Surrogate-model predictions for possibly hypothetical materials (not calculations):

We ran ML-r²SCAN on Sc$_{2}$Si$_{3}$Zn$_{3}$ (Pmmm, #47) and found that its electrical resistivity times electron mean free path (ρ·λ) for transport along the best axis is 11.4 ×10⁻¹⁶ Ω m². When NiRhRuTa (Pmmm, #47) is calculated with ML-r²SCAN, the universal elastic anisotropy (A$_{U}$) is 0.74. We ran ML-r²SCAN on Ho3Mn4Al4 (Immm) and found that its lowest plasmon energy ħω_pl is 14.6 eV. When F$_{8}$Pd$_{2}$Sn (C2/m, #12) is calculated with ML-r2SCAN+rVV10, the estimated E$_{g}$^dir (with SOC) is 1.60 eV. When GaIn$_{9}$Ti$_{2}$ (P4/mmm, #123) is calculated with ML-r²SCAN, the elastic stiffness C33 is 85 GPa. We ran ML-r²SCAN on the neutral O vacancy in CaNd$_{3}$O$_{12}$Sc$_{4}$ (Pm, #6) (remark: 4f moments left out) and found that its vacancy-induced change in total magnetic moment is -0.138 μB. When Ca6Ti9Al2In8Re6 (I4/mmm) is calculated with ML-r²SCAN, the reflectance at 633 nm is 51.8 %. When Al$_{3}$AuCu$_{2}$HfY$_{2}$ (Amm2, #38) is calculated with ML-r²SCAN, the spectral extent of optical hyperbolicity is 0.000 eV. When Ag$_{3}$KO$_{2}$ (Ibam, #72) is calculated with ML-HSE, the electronic dipole polarizability is 14.5 Å³ per formula unit. We ran ML-r2SCAN with HSE06's shift on amorphous Sc73Si27 oxide (remark: a learned potential made the glass; this method failed a lab check) and found that its RI at 633 nm is 1.923. We ran ML-r²SCAN on Ti2Cr3Ni2Sb2 (P4/mmm) and found that its cohesive energy (E$_{coh}$) is 4.04 eV/atom. When K$_{8}$Mg$_{5}$P$_{31}$Y (P4$_{2}$/nmc, #137) is calculated with ML-r2SCAN shifted to the HSE06 gap, the refractive index along the c axis at 589 nm is 2.81.